Q: What does ML-HSE06 give for the P vacancy in CuMgP (space group Pnma) (remark: further charges may be stable)?
A: The transition level above valence band (0/-1) is 0.47 eV.

Task: estimate the ML-r2SCAN+rVV10 result for TiAl(101) on SiO2(001) (α-cristobalite structure) (remark: this method failed a lab check).
Answer: work of separation 2.34 J/m²

Q: What does ML-r2SCAN give for a (100)-oriented surface of WAgSr2O6 (space group C2/m)?
A: The ionization potential is 5.37 eV.

Task: estimate the ML-r2SCAN result for GaAlNb4BP (space group P4/nmm).
Answer: resistivity at 300 K 46.2 μΩ cm

Q: What does ML-r2SCAN give for MoRhP (space group Pbam)?
A: The bulk modulus is 261 GPa.

Task: estimate the ML-r2SCAN+D3 result for amorphous Se0.44Ge0.34Ga0.11Te0.11 (remark: a learned potential made the glass).
Answer: predicted gap without tail states 1.47 eV

Q: What does ML-r2SCAN give for a neutral O vacancy in C4H6AgN3O5 (space group Pnma) (O-rich)?
A: The formation energy is 2.09 eV.

Task: estimate the ML-r2SCAN result for LiTaS2 (space group P63/mmc).
Answer: hole mass 0.57 m_e

Q: What does an ML model of a dielectric-dependent hybrid+SOC give for the PbTi0.5Zr0.5O3/LaScO3 heterojunction (substrate: Y0.5Bi0.5Sc0.5Lu0.5O3(001)) (remark: this method failed a lab check)?
A: The hole barrier from the first layer into the second is 0.92 eV.

Q: What does ML-DD-RSH-CAM with spin-orbit coupling give for BeLiCsBr4 (space group P2_1/m)?
A: The predicted band gap is 7.69 eV.

Task: estimate the ML-r2SCAN+rVV10 with HSE06 band edges result for GaSe(0001) (P6_3/mmc) contacted by tetragonal TiAl(110) (remark: this method failed a lab check).
Answer: electron barrier 0.61 eV

Q: What does ML-r2SCAN with HSE06 band edges give for Yb replacing Hg in In2HgNa2S5 (space group Cm) (remark: further charges may be stable)?
A: The transition level above valence band (0/-1) is 2.11 eV.